{"compound": "HfSi6P6IrPt4", "space_group": "Immm", "method": "ML-r2SCAN", "bulk modulus [GPa]": 168}
{"compound": "MnAlO2(BO3)", "space_group": "Cmc21", "system": "(100) surface", "method": "ML-PBEsol", "ionization energy [eV]": 7.3}
{"compound": "InP/In0.125Al0.875Sb heterostructure on In0.25Al0.75Sb(001)", "method": "ML-HSE06 with spin–orbit coupling", "remark": "this method failed a lab check", "hole barrier from the first layer into the second [eV]": -0.3}
{"compound": "Zr2Ir3S (001) surface", "space_group": "P4mm, tetragonal", "method": "an ML model of the study of adsorption in HSE06+D4 (starting from r2SCAN+rVV10's structures)", "adsorption energy of CO by HSE06+D4 [eV]": -0.6}
{"compound": "AgPdSn (210) surface", "space_group": "Pnma, orthorhombic", "method": "ML-r2SCAN", "work function [eV]": 4.5}
{"compound": "Rb3ReO5", "space_group": "Cmcm, orthorhombic", "system": "substitutional bromine impurity at the oxygen site", "method": "ML-r2SCAN with HSE06 band edges", "remark": "further charges may be stable", "transition level above valence band (0/-1) [eV]": 3.9}
{"compound": "glassy 82.5SiO2·13La2O3·4.5SrO", "method": "ML-HSE06", "remark": "a learned potential made the glass", "estimated gap with tail states [eV]": 5.8}
{"compound": "PdSe2 monolayer supported on As (0001)", "method": "ML-r2SCAN+rVV10 with HSE06 band edges", "remark": "this method failed a lab check", "electron barrier [eV]": 0.9}
{"compound": "Cs2GdTe3IrPd", "space_group": "F-43m, cubic", "method": "ML-r2SCAN, quasi-harmonic to first order", "mean linear thermal expansion at 300 K by r2SCAN [10⁻⁶/K]": 17}
{"compound": "BaMnSe2", "space_group": "P21/c", "method": "ML-DD-RSH-CAM with spin-orbit coupling", "estimated band gap [eV]": 3.3}
{"compound": "glassy 75.8GeO2·14.9Ta2O5·9.3Bi2O3", "method": "ML-r2SCAN with HSE06's shift", "remark": "a learned potential made the glass; this method failed a lab check", "estimated Tauc gap [eV]": 4.7}
{"compound": "monolayer α-In2Se3 (octahedral In down) on Cd(10-10)", "method": "ML-r2SCAN+rVV10 with HSE06 band edges", "remark": "this method failed a lab check", "electron barrier [eV]": -0.5}
{"compound": "NaCa3RuO6", "space_group": "R-3c", "method": "ML-r2SCAN", "bulk modulus [GPa]": 112}
{"compound": "Al2Zr5O13", "space_group": "P2/m, monoclinic", "method": "ML-r2SCANh", "static dielectric constant": 16}
{"compound": "PtGe6O8", "space_group": "I-4, tetragonal", "method": "ML-r2SCAN", "electronic permittivity by r2SCAN": 4.8}
{"compound": "strontium selenide (SrSe)", "space_group": "P-3m1, trigonal", "system": "(10-12) face", "method": "ML-r2SCAN+rVV10", "ionization energy [eV]": 4.6}